Estimated by a model fitted to DFT

| Crystal | Symmetry | System | Method | Remark | Result |
|---|---|---|---|---|---|
| 4H-SiC | - | Cl–vacancy defect pair (Cl_i–V_C) | estimated HSE06 | shallow levels aren't counted | (+3/+2) triple donor level above the valence band 0.55 eV |
| cubic Y2O3 | Ia-3, no. 206 | H–Be defect pair (H_i–Be_Y) | ML-predicted HSE06 | shallow levels aren't counted | (0/−2) transition level above the valence band 4.08 eV |
| monoclinic HfO2 | P21/c, no. 14 | Cr–Al defect pair (Cr_i–Al_Hf) | ML-estimated HSE06 | shallow levels aren't counted | (0/−1) acceptor level above the valence band 4.16 eV |
| β-Ga2O3 | C2/m, no. 12 | V_Ga-mediated Mo_Ga diffusion, -2 charge state | surrogate r2SCAN | - | migration barrier 2.71 eV |
| monoclinic ZrO2 | - | Cu–Sn defect pair (Cu_i–Sn_Zr) | surrogate HSE06 | - | pair binding energy (Sn_Zr^0 + Cu_i^+2 -> (Sn_Zr-Cu_i)^+2, positive = bound) 0.18 eV |
| beta-Si3N4 | P63/m | C on Si's site next to Te on N's site | estimated HSE06 | - | pair binding energy (C_Si^+1 + Te_N^+1 -> (C_Si-Te_N)^+2, positive = bound) 1.93 eV |
| α-Al2O3 | R-3c | Zn on Al's site next to interstitial Mn | ML-predicted HSE06 | - | pair binding energy (Zn_Al^-1 + Mn_i^+2 -> (Zn_Al-Mn_i)^+1, positive = bound) 1.29 eV |
| hexagonal La2O3 | P-3m1, no. 164 | vacancy–B defect pair (V_O–B_La) | surrogate HSE06 | shallow levels aren't counted | (+4/+3) transition level above the valence band 0.31 eV |
| 2H-WSe2 | - | Mn–Ge defect pair (Mn_W–Ge_W) | surrogate HSE06 | - | pair binding energy (neutral defects, positive = bound) 0.55 eV |
| alpha-quartz SiO2 | - | interstitial vanadium adjacent to Ca incorporated on the Si sublattice | surrogate HSE06 | - | pair binding energy (Ca_Si^-2 + vanadium_i^+2 -> (Ca_Si-vanadium_i)^0, positive = bound) 3.78 eV |
| 2H-WS2 | P63/mmc | Te on S's site next to Te on S's site | estimated HSE06 | - | pair binding energy (Te_S^0 + Te_S^0 -> (Te_S-Te_S)^0, positive = bound) -0.14 eV |
| rock-salt MgO | Fm-3m, no. 225 | interstitial Cr (Cr_i) diffusion, +2 charge state | ML-predicted r2SCAN | - | migration barrier 0.7 eV |
| α-GaN | - | Li–O defect pair (Li_i–O_N) | ML-HSE06 | shallow levels aren't counted | (+2/0) transition level above the valence band 3.09 eV |
| Si-I | - | Cr–Ta defect pair (Cr_i–Ta_Si) | surrogate HSE06 | - | pair binding energy (Ta_Si^0 + Cr_i^+1 -> (Ta_Si-Cr_i)^+1, positive = bound) 0.67 eV |
| h-BN | - | Sr–K defect pair (Sr_B–K_B) | surrogate HSE06 | shallow levels aren't counted | (−1/−2) double acceptor level above the valence band 3.65 eV |
| bixbyite In2O3 | Ia-3, no. 206 | Be–Al defect pair (Be_In–Al_In) | ML-estimated HSE06 | - | pair binding energy (Fermi level at the host's own trapped hole's level, positive = bound) 0.36 eV |
| wurtzite ZnO | P63mc, no. 186 | interstitial vanadium diffusion, +1 charge state | estimated HSE06 | - | migration barrier 1.09 eV |
| CdTe | F-43m | Ta migration by the interstitial mechanism, zinc-blende, charge +3 | surrogate HSE06 | - | migration barrier 1.31 eV |
| rutile TiO2 | P42/mnm, no. 136 | Hf–Al defect pair (Hf_Ti–Al_Ti) | ML-estimated HSE06 | - | pair binding energy (neutral defects, positive = bound) 0 eV |
| zinc-blende GaAs | F-43m | Sn on Ga's site next to W on Ga's site | ML-HSE06 | - | pair binding energy (Sn_Ga^+1 + W_Ga^-1 -> (Sn_Ga-W_Ga)^0, positive = bound) 0.31 eV |
| rhombohedral LaAlO3 | R-3c | Fe on La's site next to Ta on La's site | ML-estimated HSE06 | shallow levels aren't counted | (0/−1) acceptor level above the valence band 4.52 eV |
| tetragonal TiSrO3 | - | P–Mo defect pair (P_O–Mo_Ti) | surrogate HSE06 | shallow levels aren't counted | (+1/0) donor level below the conduction band 0.59 eV |
| α-quartz GeO2 | - | H–La defect pair (H_i–La_Ge) | surrogate HSE06 | - | pair binding energy (La_Ge^-1 + H_i^+1 -> (La_Ge-H_i)^0, positive = bound) 1.64 eV |
| sphalerite ZnSe | - | Re–C defect pair (Re_Zn–C_Se) | estimated HSE06 | shallow levels aren't counted | (+1/0) donor level above the valence band 0.34 eV |